Machine-learning estimates, not calculations

Formula	Symmetry	Case	Theory	Migration barrier [eV]
wurtzite zinc oxide	P6_3mc, No. 186	barium diffusing interstitially, doubly positive	ML-r2SCAN	0.95
bixbyite yttria	Ia-3, No. 206	argon diffusing interstitially, net charge 0	ML-r2SCAN	1.36
SiO2	P3221	H migration by the interstitial mechanism, α-quartz, charge +1	ML-predicted HSE06	0.49
SiC	F-43m	Mg migration by the interstitial mechanism, 3C, charge +2	ML-HSE06	2.56